This document contains no calculations or measurements, only machine-learned estimates of what each named method would give. Some random noise has been added.

Next is an interface holding 13.5 F atoms per square nanometre between Ir (001) and ReO3 (110) (rhenium trioxide structure) (remark: not checked against measurements), where ML-DFT (r2SCAN) puts the relaxed separation work (lower of the values for leaving the impurity on the film or on the substrate) at 0.9 J/m2.
Note that the ML-DFT (r2SCAN) interfacial segregation energy (energy at the preferred interface site, taking the semiconductor interior as zero) for interstitial Pt located at the Ge (111)/Ru boundary (remark: an idealized interface) is -1.64 eV.
The ML-DFT (r2SCAN) number for the minimum segregation energy (interface minus semiconductor interior, at the most favourable site) of C at an interstitial site sitting between the CoSi film and the Ge (111) surface (remark: an idealized interface) is -1.8 eV.
Question: For Cd on Si's site next to Nb on Ge's site in zinc-blende SiGe (F-43m, an ordered alloy), what is the binding energy (positive if they attract) (between neutral defects) in ML-hybrid DFT (HSE06)? Answer: 1.0 eV.
Entry for Zr5Ge3 on SiGe (100) with interstitial H at the interface (remark: an idealized interface): ML-DFT (r2SCAN) interface segregation energy = -1.4 eV.
